Estimates for ideal, clean interfaces

1. Si₂CN₄(100)/trigonal SiO₂(10-11): estimated r2SCAN+rVV10 work of separation 3.23 J/m²
2. Mo₂N(001)/Mo(110): estimated r2SCAN+rVV10 work of separation 4.33 J/m²